Machine-learning estimates for known or invented materials (not first-principles results)

[an ML model of a dielectric-dependent hybrid + SOC] BaHf0.25Ti0.75O3/YLuO3 on BaZr0.75Ti0.25O3(001) (remark: this method failed a lab check): conduction band step from BaHf₀.₂₅Ti₀.₇₅O₃ to YLuO₃ = 3.17 eV
[ML-r2SCAN+rVV10 with HSE06 band edges] Ta(110) bonded to SrF₂(110): φ_Bn = 2.50 eV